Properties predicted by machine learning for known or invented materials.

ML-r2SCAN run on Au1 La1 P2 Ti1 in P4/nmm finished: real relative permittivity (n² − k²) at 633 nm = 6.1
ML-r2SCAN run on Au1 Si3 Sr3 in Imm2 finished: real relative permittivity (n² − k²) at 633 nm = 7.5
ML-r2SCAN run on ZrV2Cu in P42/mmc finished: real relative permittivity (n² − k²) at 633 nm = -6.2
ML-r2SCAN run on Fe1 Rh1 Ta1 Zr1 in Pmmm finished: real relative permittivity (n² − k²) at 633 nm = -1.9
ML-r2SCAN run on Al1 Ga21 Sc2 Te12 in P-3m1 finished: real relative permittivity (n² − k²) at 633 nm = 11.5
ML-r2SCAN run on Mn1 Si3 Ta4 in P4/mmm finished: real relative permittivity (n² − k²) at 633 nm = 0.8
ML-r2SCAN run on As2 Cu6 Sr1 in P4/mmm finished: real relative permittivity (n² − k²) at 633 nm = -3.2
ML-r2SCAN run on Co4 Mg1 Y1 in F-43m finished: real relative permittivity (n² − k²) at 633 nm = -10.6
ML-r2SCAN run on Ca1 Pt3 in R-3m finished: real relative permittivity (n² − k²) at 633 nm = -10.5
ML-r2SCAN run on As4 Ga1 In1 Sc4 Zn6 in Amm2 finished: real relative permittivity (n² − k²) at 633 nm = 7.1
ML-r²SCAN+rVV10 run on Sb5 Sc4 Zn1 in Immm finished: real relative permittivity (n² − k²) at 633 nm = 7.2
ML-r2SCAN run on Ca1 Ge2 Mn1 in Immm finished: real relative permittivity (n² − k²) at 633 nm = 4.8
ML-r2SCAN run on Al2 Au3 Cu7 Hf1 Zr3 in P4mm finished: real relative permittivity (n² − k²) at 633 nm = -0.2
ML-r2SCAN run on CaLaY3Mg3Cu16 in P-1 finished: real relative permittivity (n² − k²) at 633 nm = -10.5
ML-r2SCAN run on Nb2In3 in Fdd2 finished: real relative permittivity (n² − k²) at 633 nm = 5.9
ML-r2SCAN run on Ag2 Ca1 In2 Mg1 in P-62m finished: real relative permittivity (n² − k²) at 633 nm = -11.2
ML-r2SCAN run on Er1 Zn12 in I4/mmm finished: real relative permittivity (n² − k²) at 633 nm = -0.2
ML-r2SCAN run on ZnHfTiIr2 in I-4m2 finished: real relative permittivity (n² − k²) at 633 nm = 8.3
ML-r2SCAN run on Al2 Bi2 La1 Pd1 in P-3m1 finished: real relative permittivity (n² − k²) at 633 nm = 2.0
ML-r2SCAN run on CaBi4Ga8Si in I4/mmm finished: real relative permittivity (n² − k²) at 633 nm = -17.9
ML-r2SCAN run on ScVRh4 in P-1 finished: real relative permittivity (n² − k²) at 633 nm = -3.5
ML-r2SCAN run on Ba3Zn5In10Fe4Pd2 in Immm finished: real relative permittivity (n² − k²) at 633 nm = -5.7
ML-r2SCAN run on Hf3 Sb2 Zn1 Zr3 in P-62m finished: real relative permittivity (n² − k²) at 633 nm = 1.6
ML-r2SCAN run on Pd3 Pt1 Sb1 in C2/m finished: real relative permittivity (n² − k²) at 633 nm = -7.1
ML-r2SCAN run on LaAu2Ge2 in I4/mmm finished: real relative permittivity (n² − k²) at 633 nm = 1.9
ML-r2SCAN run on Au2 B1 Mg2 Sr1 in P4/mmm finished: real relative permittivity (n² − k²) at 633 nm = -4.6
ML-r2SCAN run on B1 Pt4 in I4/m finished: real relative permittivity (n² − k²) at 633 nm = -9.4
ML-r2SCAN run on As1 Au5 in P4/mmm finished: real relative permittivity (n² − k²) at 633 nm = -15.4
ML-r2SCAN run on YSSi in I-4m2 finished: real relative permittivity (n² − k²) at 633 nm = 2.0
ML-r2SCAN run on CaCuP2 in Cmcm finished: real relative permittivity (n² − k²) at 633 nm = 0.8
ML-r²SCAN+rVV10 run on Bi2 Li1 Sr1 in Cmmm finished: real relative permittivity (n² − k²) at 633 nm = -1.9
ML-r2SCAN run on InMn2Ir in Fm-3m finished: real relative permittivity (n² − k²) at 633 nm = 5.5